According to ML-r²SCAN+rVV10, amorphous La0.75Ta0.15Ti0.1O1.7 (remark: a learned potential made the glass) has a density (d) of 6.44 g/cm³.
According to ML-r²SCAN+rVV10 with HSE06 band edges, P63mc CdS(10-10) on F-43m CuI(100), fit 2 has a valence-band edge of CdS above that of CuI of -1.31 eV.
According to ML-r2SCAN, LaAl13Zn2Ni45Ge4 (C2, no. 5) has a bulk elastic modulus of 189 GPa.
At the ML-r²SCAN+rVV10 with HSE06 band edges level, the vanadium (110)/wurtzite-structured zinc oxide (11−20) interface shows a Schottky barrier to the conduction band of -0.31 eV.